amorphous SiO2/HfO2 with an oxide layer of 50% Al and 50% Ti, at 3.6×10¹⁴ cations/cm² / ML-DFT (r2SCAN) (remark: a learned potential made the glass; this method failed a lab check; the HfO2 is largely crystalline) / change in threshold voltage: 0.081 V
triclinic Cd$_{8}$Mg$_{15}$CaAs$_{8}$Se$_{16}$ (P1), ($\bar{1}$11)-oriented surface / ML-DFT (r2SCAN) / E$_{surf}$: 0.49 J/m2
YGaSeS2 (Pnma) / ML-HSE06+D3 / electronic dielectric constant: 6.19
trigonal AlGeSe$_{3}$ (P$\bar{3}$1m), Se vacancy hopping, ion charge: 2, path: the easiest / ML-HSE06 on a learned potential's paths / migration barrier: 1.43 eV
Sc5ZrGa6 (Cmmm) / ML-DFT (r2SCAN) / plasma energy: 3.41 eV
Ba$_{3}$Ag/a-HfO$_{2}$ / ML-DFT (r2SCAN) (remark: a learned potential made the glass; this method failed a lab check) / metal gate effective work function: 3.24 eV
MgTe2 (Pa-3), Br on Te's site / ML-r2SCAN+rVV10 with HSE06 band edges (remark: further charges may be stable) / E(0/-) - E$_{VBM}$: 0.85 eV
La$_{0.5}$Y$_{0.5}$AlO$_{3}$–NaSbO$_{3}$ heterointerface, coherently strained to (001)-oriented YAl$_{0.25}$Lu$_{0.75}$O$_{3}$ / an ML model of a dielectric-dependent hybrid with spin–orbit coupling (remark: this method failed a lab check) / VBO (La$_{0.5}$Y$_{0.5}$AlO$_{3}$ − NaSbO$_{3}$): 0.50 eV
silicon aluminum lanthanum oxide glass (Al/(Si+Al+La) = 0.11, La/(Si+Al+La) = 0.09) / ML-DFT (r2SCAN) (remark: a learned potential made the glass) / ΔE$_{form}$: -3.01 eV per atom
BaSe(100)/OsP$_{2}$(101) junction / ML-r2SCAN+rVV10 (remark: this method failed a lab check) / work of interfacial separation: 0.87 J/m2
La2TaIr4Ge3 (P-4m2) / ML-DFT (r2SCAN) / formation energy from the elements: -0.85 eV per atom
TiCu on a GaSb(100) substrate / ML-DFT (r2SCAN) / interfacial energy γ: 0.18 J/m2
BaZnO2 (P3121), Cs on Ba's site / ML-r2SCAN with HSE06 band edges (remark: further charges may be stable) / E(0/-) - E$_{VBM}$: 0.77 eV
YPdTeO6 (I4/mmm), temperature: 300 / ML-DFT (r2SCAN) / isotopically pure average lattice thermal conductivity at room temperature (r2SCAN, BTE): 11.5 W m⁻¹ K⁻¹
tetragonal CoLuC (P4$_{2}$/mmc), neutral Co vacancy, Co-rich regime / ML-DFT (r2SCAN) / E$_{f}$: 2.21 eV
Mo(110) on TiO2-ended SrTiO3(001) (cubic perovskite structure) / ML-r2SCAN+rVV10 with HSE06 band edges / Schottky barrier to the conduction band: 0.12 eV
AlGaSb (Al fraction 0.3125)–In$_{0.375}$Al$_{0.625}$As$_{0.6875}$P$_{0.3125}$ heterointerface, coherently strained to (001)-oriented GaSb / ML-HSE06 with spin–orbit coupling (remark: this method failed a lab check) / CBO (In$_{0.375}$Al$_{0.625}$As$_{0.6875}$P$_{0.3125}$ − Al$_{0.3125}$Ga$_{0.6875}$Sb): -0.35 eV
Ca3WO6 (R3) / ML-DFT (r2SCAN) (remark: without LO-TO splitting) / ω$_{max}$(Γ): 795 1/cm
monoclinic MnFeY$_{2}$O$_{6}$ (P2$_{1}$/c), (111)-oriented surface, from the bulk band edges / ML-hybrid DFT (HSE06) / E$_{vac}$ − E$_{VBM}$: 6.10 eV
hexagonal AgIn$_{2}$Na$_{7}$Sb$_{8}$Te$_{16}$ (P$\bar{6}$2c) / ML-DFT (r2SCAN) / static dielectric constant ε$_{0}$: 86
monoclinic LaSi$_{3}$As$_{5}$ (P2$_{1}$) / ML-r2SCAN+rVV10 / estimated VBM–CBM gap: 0.39 eV
ZrBaSn (P63mc) / ML-DFT (r2SCAN) (remark: without LO-TO splitting) / ω$_{max}$(Γ): 176 1/cm
silicon tantalum oxide glass (Ta/(Si+Ta) = 0.46) / an ML model of a learned potential / dens.: 4.33 g/cm^3
monoclinic U$_{2}$PaRb$_{2}$Se$_{6}$ (C2/m) / ML-r2SCAN+rVV10 / effective mass (holes): 9.7 m₀